The numbers that follow are not calculations or measurements: all are machine-learned estimates of what the specified method would give. Some random noise has been added.

Within the ML-predicted r2SCAN approximation, the interface segregation energy (lowest-energy interface site minus semiconductor bulk site) for an extra Cu atom between lattice sites at the interface of TiN (rock salt) on Si(001) (remark: an idealized interface) takes the value -1.3 eV.
Applied to a defect pair in germanium with interstitial C next to the Li-on-Ge substitution (remark: all defects neutral), ML-predicted HSE06 gives the pair binding energy as 2.78 eV.
The relaxed separation work for a layer of Au(111) on a substrate of RuO2(101) (rutile structure) with Cl at an areal density of 6.2 nm^-2 sandwiched between them (remark: this method has passed no lab check, and failed one on pairs that react), according to ML-predicted r2SCAN+rVV10, is 1.10 J/m2.
The impurity-modified work of separation for an overlayer of NiAl(110) on MgF2(100) (rutile structure) with S at 0.50 monolayer coverage at the buried interface (remark: this method failed a lab check: a work of adhesion's change between two substrates), according to ML-predicted r2SCAN+rVV10, is 0.3 J/m2.
Estimated relaxed separation work for Rh(111)/FeB-type TiSi(110) with a sheet density of 3.6e14 C atoms per cm² between film and substrate (remark: this method has passed no lab check, and failed one on pairs that react) (ML-predicted r2SCAN+rVV10): 4.2 J/m2.
If ML-predicted HSE06 is used for the defect in germanium made by adding an extra O atom between lattice sites to a vacant site bordered by four Si in substitutional positions, the resulting attachment energy (one extra neutral interstitial joining a neutral cluster, positive if bound) is about 3.0 eV.
For a layer of W(110) on a substrate of LaOBr(001) (matlockite structure) with Cl at 10.5 atoms per nm² sandwiched between them (remark: not checked against measurements), the interfacial work of separation at the ML-predicted r2SCAN level of theory is 0.1 J/m2.
If you need the binding energy of the added interstitial for the vacancy-centred C3V cluster in Ge with the Cr_i defect attached (remark: all defects neutral), ML-predicted HSE06 gives 4.3 eV.
Question: For germanium with Y at a site normally held by Ge sitting right next to Si substituting for Ge, what is the neutral-state binding energy in ML-predicted HSE06? Answer: about 0.0 eV.
Within the ML-predicted HSE06 approximation, the binding energy (drop in energy from two distant neutral defects to one neutral pair) for Ru at a site normally held by W in the first coordination shell of an interstitial Co atom in WSe2 (P63/mmc) takes the value about 1.3 eV.
Evaluating the pair binding energy (neutral charge states, negative if unbound) for the nearest-neighbour configuration of the Ni_i defect and Ni substituting for Si in SiGe, ordered as zinc blende (the real alloy is random) with ML-predicted HSE06 gives about 1.6 eV.
Estimated defect-pair binding energy (all species neutral, positive for attraction) for the vanadium interstitial with substitutional C on the Ge site as its nearest neighbour in germanium (ML-predicted HSE06): 1.7 eV.
If ML-predicted r2SCAN+rVV10 is used for an interface holding 8.0 P atoms per square nanometre between Ag(111) and InTaO4(010) (wolframite structure) (remark: this method failed a lab check: a work of adhesion's change between two substrates), the resulting work of separation is 0.9 J/m².
Going by ML-predicted r2SCAN, the segregation energy (best interface site versus semiconductor bulk, negative values favour pile-up) for the Ru_i defect located at the Si(111)/ScRu boundary (remark: an idealized interface) should be about -2.7 eV.
The table lists the ML-predicted HSE06 neutral-pair binding energy (positive when the pair is more stable than its separate neutral parts) for the nearest-neighbour pair of Na occupying one Si site and a single Re atom replacing Si in SiGe as about 0.84 eV.
